Estimated by a model fitted to DFT

ML-predicted r²SCAN gives Cl migration by the interstitial mechanism in In2O3 (space group Ia-3) (bixbyite, charge +3) a migration barrier of 1.67 eV.
estimated r²SCAN gives interstitial Ru diffusion in 3C-silicon carbide (q = +4) a migration barrier of 3.49 eV.
ML-estimated r²SCAN predicts that interstitial Sb diffusion in θ-alumina (q = +3) has a migration barrier of 1.42 eV.
ML-r²SCAN gives v_Ge-mediated Fe_Ge diffusion in rutile germanium dioxide (q = -5) a migration barrier of 2.47 eV.
ML-estimated r²SCAN predicts that interstitial W diffusion in cadmium telluride (CdTe) (q = +3) has a migration barrier of 1.03 eV.
ML-HSE06 gives interstitial As diffusion in zinc oxide (ZnO) (q = +5) a migration barrier of 2.09 eV.
estimated r²SCAN predicts that interstitial Pt diffusion in zircon-type ZrSiO4 (q = 0) has a migration barrier of 0.61 eV.
estimated r²SCAN predicts that interstitial Mo diffusion in rhombohedral lanthanum aluminate (q = +4) has a migration barrier of 2.5 eV.
estimated r²SCAN gives interstitial Lu diffusion in aluminum arsenide (AlAs) (q = +1) a migration barrier of 1.61 eV.
ML-HSE06 gives interstitial Ge diffusion in wurtzite beryllium oxide (q = +2) a migration barrier of 1.39 eV.
estimated r²SCAN gives W migration by the vacancy mechanism in Y2O3 (space group Ia-3) (bixbyite, on Y's site, paired with a vacancy of Y, charge -2) a migration barrier of 3.14 eV.
surrogate r²SCAN gives interstitial vanadium diffusion in bulk 2H-tungsten disulfide (q = +2) a migration barrier of 1.28 eV.